Rough figures, taken from calculations and perturbed at random

When Si on Hf's site next to a vacancy of O in HfO2 (Pca21) is calculated with approximate HSE06 hybrid DFT, the E_b ((Si_Hf-V_O)^{2+} from Si_Hf^{0} + V_O^{2+}, > 0 is attractive) is 1.28 eV.